Estimates for ideal, clean interfaces

tetragonal Mo2N (001)/trigonal SrZn2P2 (0001) interface | estimated r2SCAN+rVV10 (remark: this method failed a lab check: work of separation) | work of separation per unit area: 1.62 J/m2